1. LaCrO3 (001) on top of BaMg2Sb2 (0001): ML-r²SCAN+rVV10 (remark: this method failed a lab check) work of separation 1.22 J/m²
2. CaAg (010) on top of LaVO4 (001): ML-r²SCAN+rVV10 (remark: this method failed a lab check) work of separation 1.16 J/m²
3. TiN (100) on top of PdSi (011): ML-r²SCAN+rVV10 (remark: this method failed a lab check) work of separation 1.49 J/m²
4. P63/mmc La(0001) on R-3m Sr2PI(0001): ML-r²SCAN+rVV10 (remark: this method failed a lab check) work of separation 0.63 J/m²
5. TiO2 (101) (P42/mnm) on top of HfN (100): ML-r²SCAN+rVV10 (remark: this method failed a lab check) work of separation 2.42 J/m²
6. MnSb (10-10) on top of BaSb2O6 (10-11): ML-r²SCAN+rVV10 (remark: this method failed a lab check) work of separation 0.94 J/m²
7. R-3m RbLaO2(10-14) on P-3m1 Ta2C(0001), fit 2: ML-r²SCAN+rVV10 (remark: this method failed a lab check) work of separation 1.62 J/m²
8. Ni (100) on top of LiZnP (110): ML-r²SCAN+rVV10 (remark: this method failed a lab check) work of separation 2.66 J/m²
9. Ar (111) on top of CaTe (100): ML-r²SCAN+rVV10 (remark: this method failed a lab check) work of separation 0.12 J/m²
10. ZrN (100) on top of Ni3Se2 (01-12): ML-r²SCAN+rVV10 (remark: this method failed a lab check) work of separation 1.86 J/m²
11. ZrTe3 (001) on top of monoclinic MoTe2 (001): ML-r²SCAN+rVV10 (remark: this method failed a lab check) work of separation 0.31 J/m²
12. Fm-3m TiC(100) on P-3m1 Er2O2Se(01-11): ML-r²SCAN+rVV10 (remark: this method failed a lab check) work of separation 1.04 J/m²
13. Pd (100) on top of MgF2 (100): ML-r²SCAN+rVV10 (remark: this method failed a lab check) work of separation 0.46 J/m²
14. P42/mnm MgF2(100) on P3221 SiO2(10-10), fit 2: ML-r²SCAN+rVV10 (remark: this method failed a lab check) work of separation 2.33 J/m²
15. CaAg (001) on top of AlB2 (10-11): ML-r²SCAN+rVV10 (remark: this method failed a lab check) work of separation 1.85 J/m²
16. SrTiO3 (110) on top of Au2O3 (110): ML-r²SCAN+rVV10 (remark: this method failed a lab check) work of separation 2.14 J/m²